Estimated by a model fitted to DFT

Within estimated r2SCAN+rVV10, Ti₂N(101) covered by CuPd(110) (remark: this method has passed no lab check, and failed one on pairs that react) is found to have a separation work of 3.5 J/m².
Within estimated r2SCAN+rVV10, GdFeO3-type SrRuO₃(010)/cubic CaS(100) (remark: this method failed a lab check: work of separation) is found to have an ideal work of separation (W_sep) of 2.5 J/m².
cubic ScSb(100)/tetragonal GeO₂(100) was studied in estimated r2SCAN+rVV10 (remark: this method failed a lab check: work of separation), where its ideal work of separation (W_sep) equals 0.5 J/m².
Within estimated r2SCAN+rVV10, orthorhombic Ni₃B(010)/hexagonal MoS₂(0001) (remark: this method failed a lab check: work of separation) is found to have an ideal work of separation (W_sep) of 1.8 J/m².
Within estimated r2SCAN+rVV10, HfSi₂(111) covered by TiAl(101) (remark: this method has passed no lab check, and failed one on pairs that react) is found to have a separation work of 3.2 J/m².
tetragonal ScPO₄(110)/cubic ZnSe₂(100) was studied in estimated r2SCAN+rVV10, where its ideal work of separation (W_sep) equals 0.3 J/m².
Within estimated r2SCAN+rVV10, orthorhombic AuSn₄(001)/orthorhombic PdSi(011) is found to have an ideal work of separation (W_sep) of 1.6 J/m².
I41/amd YSi2(103) on Fm-3m Pt(110) was studied in estimated r2SCAN+rVV10, where its ideal work of separation (W_sep) equals 4.5 J/m².